At the ML-r²SCAN level, Sr2Fe3CuAuN2 in Pmc21 shows an unscreened plasma energy of the conduction electrons of 1.89 eV.
At the ML-r²SCAN level, Co4Ni5 in I4/m, tetragonal shows an unscreened plasma energy of the conduction electrons of 6.38 eV.
According to ML-r²SCAN, Mg3Ti4Ir17Rh2 in P-4, tetragonal has an unscreened plasma energy of the conduction electrons of 3.37 eV.
According to ML-r²SCAN, CaAu2Y2Ga2 in R-3m has an unscreened plasma energy of the conduction electrons of 3.13 eV.
According to ML-r²SCAN, SrLa2Ag6 in P6/mmm has an unscreened plasma energy of the conduction electrons of 4.14 eV.
At the ML-r²SCAN level, ScMg14Zn in Amm2, orthorhombic shows an unscreened plasma energy of the conduction electrons of 4.33 eV.
According to ML-r²SCAN, RhPdPt4As in Pc, monoclinic has an unscreened plasma energy of the conduction electrons of 4.09 eV.
According to ML-r²SCAN, CaGa12B6 in R-3m, rhombohedral has an unscreened plasma energy of the conduction electrons of 4.21 eV.
According to ML-r²SCAN, Ca2PdSi2 in C2/m has an unscreened plasma energy of the conduction electrons of 3.26 eV.
At the ML-r²SCAN level, V9Fe2Co2RuRh4 in Pmn21, orthorhombic shows an unscreened plasma energy of the conduction electrons of 2.65 eV.
According to ML-r2SCAN+rVV10, Ba2Y3S6 in C2/m, monoclinic has an unscreened plasma energy of the conduction electrons of 2.61 eV.
According to ML-r²SCAN, Sr3Ti7Zn2 in R-3m, rhombohedral has an unscreened plasma energy of the conduction electrons of 1.75 eV.
At the ML-r²SCAN level, Ti8PtCu3 in P4/mmm, tetragonal shows an unscreened plasma energy of the conduction electrons of 3.21 eV.
At the ML-r²SCAN level, Mg5Nb in Cmmm, orthorhombic shows an unscreened plasma energy of the conduction electrons of 3.76 eV.
According to ML-r²SCAN, BaSi3Sn3Rh3Au in P-3m1, trigonal has an unscreened plasma energy of the conduction electrons of 4.40 eV.
At the ML-r²SCAN level, Sc2TiNi3 in P4/mmm, tetragonal shows an unscreened plasma energy of the conduction electrons of 4.97 eV.
According to ML-r²SCAN, CoCu4 in Immm, orthorhombic has an unscreened plasma energy of the conduction electrons of 6.45 eV.
According to ML-r²SCAN, CuAg7Ti2 in I4/mmm, tetragonal has an unscreened plasma energy of the conduction electrons of 3.86 eV.
According to ML-r²SCAN, EuFe2P2 in I4/mmm, tetragonal has an unscreened plasma energy of the conduction electrons of 1.66 eV.
At the ML-r²SCAN level, In5GaSn in P-1 shows an unscreened plasma energy of the conduction electrons of 7.56 eV.
According to ML-r²SCAN, Hf6Co5Ni in Immm, orthorhombic has an unscreened plasma energy of the conduction electrons of 4.12 eV.
At the ML-r²SCAN level, BaAg2InSn in P1 shows an unscreened plasma energy of the conduction electrons of 3.90 eV.
At the ML-r²SCAN level, Ba3Sr3Cr8Ge4 in P21 shows an unscreened plasma energy of the conduction electrons of 1.18 eV.
At the ML-r²SCAN level, Mg5Au2In2 in Cmce, orthorhombic shows an unscreened plasma energy of the conduction electrons of 5.31 eV.
According to ML-r²SCAN, Fe2PtAu in Pmmm, orthorhombic has an unscreened plasma energy of the conduction electrons of 6.39 eV.
At the ML-r²SCAN level, SrCu2SbP in P4/nmm, tetragonal shows an unscreened plasma energy of the conduction electrons of 4.38 eV.
According to ML-r²SCAN, Lu2CoSn5Pt2 in P42/mnm has an unscreened plasma energy of the conduction electrons of 3.28 eV.
According to ML-r²SCAN, NiSnS2F in P4/nmm, tetragonal has an unscreened plasma energy of the conduction electrons of 3.70 eV.
According to ML-r²SCAN, Ba2Ni2Zn3 in C2/m, monoclinic has an unscreened plasma energy of the conduction electrons of 3.32 eV.
According to ML-r²SCAN, Nb2Rh9Zn in P4/mmm, tetragonal has an unscreened plasma energy of the conduction electrons of 5.06 eV.
According to ML-r²SCAN, Mg8Ag2Al in Imm2, orthorhombic has an unscreened plasma energy of the conduction electrons of 5.69 eV.
At the ML-r²SCAN level, MgZrPtCu in F-43m shows an unscreened plasma energy of the conduction electrons of 4.69 eV.